These calculated values have been blurred a little, so none is exact.

We consider P42/mbc SeO2(100) on I41/amd ZrSiO4(110), for which the approximate r2SCAN+rVV10 with HSE06 band edges band offset VBM(SeO2) − VBM(ZrSiO4) is -0.4 eV.
Next is CaHCl(001) covered by GaSe(0001) (P63/mmc), where approximate r2SCAN+rVV10 with HSE06 band edges puts the band offset VBM(GaSe) − VBM(CaHCl) at about 1.19 eV.
For Pca21 HfO2(100) on Pnma Sr3GeO(010), we find the approximate r2SCAN+rVV10 with HSE06 band edges band offset VBM(HfO2) − VBM(Sr3GeO) to be about -5.5 eV.
What does approximate r2SCAN+rVV10 with HSE06 band edges give for the band offset VBM(Cu2ZnSnS4) − VBM(SrTiO3) of SrTiO3(100) covered by Cu2ZnSnS4(100)? 2.4 eV.
Density functional theory with approximate r2SCAN+rVV10 with HSE06 band edges puts the band offset VBM(SnSe2) − VBM(IrF3) for IrF3(0001) covered by SnSe2(0001) at about 0.3 eV.
In this work, the band offset VBM(GaAs) − VBM(WSe2) for F-43m GaAs(110) on P63/mmc WSe2(0001) at the approximate r2SCAN+rVV10 with HSE06 band edges level is about 0.05 eV.
If approximate r2SCAN+rVV10 with HSE06 band edges is used for Cu2HgGeS4(001) covered by Ge(100), the resulting band offset VBM(Ge) − VBM(Cu2HgGeS4) is about 0.56 eV.
For the band offset VBM(AlInAs2) − VBM(WS2) for P-4m2 AlInAs2(112) [zincblende (110)] on P63/mmc WS2(0001), the approximate r2SCAN+rVV10 with HSE06 band edges value is 0.31 eV.
The entry for NaTlO2(10-14) covered by SrCN2(01-12) records the approximate r2SCAN+rVV10 with HSE06 band edges band offset VBM(SrCN2) − VBM(NaTlO2) as about 0.40 eV.
The approximate r2SCAN+rVV10 with HSE06 band edges prediction for the band offset VBM(Sr2Si) − VBM(Bi2TeO6) of Pnma Sr2Si(001) on Cmce Bi2TeO6(010) is 2.51 eV.
Checked the approximate r2SCAN+rVV10 with HSE06 band edges band offset VBM(Na2PtO2) − VBM(RbCaF3) for RbCaF3(100) covered by Na2PtO2(010) and got about 4.71 eV.
In the approximate r2SCAN+rVV10 with HSE06 band edges description of KPrO2(0001) covered by AgI(110) (remark: 4f levels left out), the band offset VBM(AgI) − VBM(KPrO2) is -1.8 eV.
Entry for CaCO3(0001) covered by rhombohedral Ga2O3(0001): approximate r2SCAN+rVV10 with HSE06 band edges band offset VBM(Ga2O3) − VBM(CaCO3) = about 0.28 eV.
Checked the approximate r2SCAN+rVV10 with HSE06 band edges band offset VBM(NbO2) − VBM(Si3N4) for I41/a NbO2(100) on P63/m Si3N4(11-20) and got about 3.6 eV.
